These calculated values have been blurred a little, so none is exact

Task: estimate the approximate HSE06 result for an Al dopant on a Ga site adjacent to a Ca dopant on a Ga site in wurtzite gallium mononitride.
Answer: acceptor ionization energy (0/-) 0.26 eV

Task: estimate the approximate HSE06 result for substitutional S adjacent to a Ni interstitial in diamond cubic elemental silicon (Fd-3m).
Answer: pairing energy (positive means attraction) for S_Si^0 + Ni_i^0 -> (S_Si–Ni_i)^0 0.34 eV